# Values estimated by a neural network for materials that may not exist (not first-principles results)

Formula, Space group, Theory, Atomic volume [A^3/atom]
tetragonal GeHoNb, P4/nmm, ML-DFT-LDA, 19.5
triclinic AlMn₄SnV, P1, ML-r²SCAN, 15.5